Learned estimates of DFT results for real and hypothetical materials.

ML-r2SCAN gives AgMg₁₄Sc (P4/mmm) an imaginary part of the dielectric function at 633 nm of 15.2.